Machine-learning estimates, not calculations

| crystal | functional | remark | result |
|---|---|---|---|
| film of CuAl(11-2) on bcc W(110) | surrogate r²SCAN+rVV10 | - | separation work 4.2 J/m² |
| Cmcm CaAg(001) on I4/mmm Y2BiO2(001) | surrogate r²SCAN+rVV10 | - | separation work 1.8 J/m² |
| film of Au(110) on Ag₂O(110) | surrogate r²SCAN+rVV10 | this method failed a lab check: work of separation | separation work 1.8 J/m² |
| film of TbHg(100) on Cu₂ZnGeTe₄(100) | surrogate r²SCAN+rVV10 | this method failed a lab check: work of separation | separation work 2.3 J/m² |
| P213 CoSi(100) on P63cm YInO3(10-10) | surrogate r²SCAN+rVV10 | this method failed a lab check: work of separation | separation work 1.7 J/m² |
| film of HfSiS(001) on BaPd(111) | surrogate r²SCAN+rVV10 | - | separation work 1 J/m² |
| film of Zn₂V₂O₇(021) on CdF₂(110) | surrogate r²SCAN+rVV10 | - | separation work 1 J/m² |
| film of Co(0001) on LaGaO₃(010) (orthorhombic perovskite structure) | surrogate r²SCAN+rVV10 | this method failed a lab check: a work of adhesion's change between two substrates | ideal work of separation (W_sep) 2 J/m² |
| film of Sn(100) on ScN(001) (rock salt structure) | surrogate r²SCAN+rVV10 | this method failed its lab check | ideal work of separation (W_sep) 0.8 J/m² |
| film of ZrSiSe(001) on Ba₄Sb₂O(001) | surrogate r²SCAN+rVV10 | this method failed a lab check: work of separation | separation work 0.6 J/m² |
| film of LaMg(110) on SrF₂(110) | surrogate r²SCAN+rVV10 | this method failed a lab check: work of separation | separation work 0.9 J/m² |
| film of K₂PtCl₄(001) on BaS₃(001) | surrogate r²SCAN+rVV10 | - | separation work 0.2 J/m² |
| film of Fe(110) on Nb₃S₄(10-10) | surrogate r²SCAN+rVV10 | - | separation work 2.2 J/m² |
| film of Au(100) on ZnSe(100) | surrogate r²SCAN+rVV10 | this method failed a lab check: work of separation | separation work 1.1 J/m² |
| film of Cr(110) on MgSiN₂(100) (β-NaFeO2 structure) | surrogate r²SCAN+rVV10 | this method failed its lab check | ideal work of separation (W_sep) 2.9 J/m² |
| film of NiSb₂(010) on CoSi₂(111) | surrogate r²SCAN+rVV10 | - | separation work 1.4 J/m² |
| film of V(110) on C(0001) (graphite structure) | surrogate r²SCAN+rVV10 | this method failed its lab check | ideal work of separation (W_sep) 1.8 J/m² |
| film of Ni₃Se₂(10-11) on Xe(110) | surrogate r²SCAN+rVV10 | this method failed a lab check: work of separation | separation work 0.2 J/m² |
| film of PaN(100) on BaAg₅(10-10) | surrogate r²SCAN+rVV10 | - | separation work 1.9 J/m² |
| film of WSi₂(001) on Ti₅Se₄(110) | surrogate r²SCAN+rVV10 | - | separation work 1.6 J/m² |
| film of Cu₂O(110) on Ba₃In₂O₆(001) | surrogate r²SCAN+rVV10 | - | separation work 1.6 J/m² |
| film of Ti₂O₃(01-12) on AlPO₄(10-10) | surrogate r²SCAN+rVV10 | this method failed a lab check: work of separation | separation work 1.3 J/m² |
| film of V₃S(110) on RuO₂(110) | surrogate r²SCAN+rVV10 | - | separation work 4 J/m² |
| film of cubic GaN(100) on NaCl(100) | surrogate r²SCAN+rVV10 | - | separation work 0.5 J/m² |
| film of Re(0001) on ZrO₂(210) (polar orthorhombic hafnia structure) | surrogate r²SCAN+rVV10 | this method failed a lab check: a work of adhesion's change between two substrates | ideal work of separation (W_sep) 1.8 J/m² |
| film of AgCd₂GaS₄(010) on CaO(100) | surrogate r²SCAN+rVV10 | - | separation work 0.6 J/m² |
| film of Fe(110) on V-terminated VB₂(0001) (aluminium diboride structure) | surrogate r²SCAN+rVV10 | this method has passed no lab check, and failed one on pairs that react | ideal work of separation (W_sep) 5.6 J/m² |
| film of TiC(100) on Nb₂B₃(010) | surrogate r²SCAN+rVV10 | - | separation work 3.4 J/m² |
| film of TiGa₃(101) on YB₁₂(111) | surrogate r²SCAN+rVV10 | - | separation work 4 J/m² |
| Pm-3m MgAu(111) on R-3m YOF(01-12) | surrogate r²SCAN+rVV10 | this method failed a lab check: work of separation | separation work 1 J/m² |
| film of LiZnN(110) on ZnSe(110) | surrogate r²SCAN+rVV10 | - | separation work 0.8 J/m² |
| film of Sc(0001) on WSi₂(101) (molybdenum disilicide structure) | surrogate r²SCAN+rVV10 | this method has passed no lab check, and failed one on pairs that react | ideal work of separation (W_sep) 3.9 J/m² |